# ML estimates for materials that may not exist (not first-principles results)

ML-r2SCAN+rVV10 with HSE06 band edges run on Ta(110) coating on SrMoO4(112) finished: electron Schottky barrier = 0.74 eV
ML-r2SCAN run on non-crystalline boron scandium silicon aluminum oxide (Sc/(B+Sc+Si+Al) = 0.31, Si/(B+Sc+Si+Al) = 0.18, Al/(B+Sc+Si+Al) = 0.18) (remark: a learned potential made the glass) finished: static relative permittivity = 8.3
ML-r2SCAN+rVV10 with HSE06 band edges run on Mg3HgSe4 (Pmn21), Al on Mg's site (remark: further charges may be stable) finished: (0/+) thermodynamic transition level above the valence band edge = 2.48 eV
ML-r2SCAN with HSE06 band edges run on F6 Ir1 Y1 (R-3), fluorine vacancy (remark: further charges may be stable) finished: (−/0) thermodynamic transition level above the valence band edge = 2.38 eV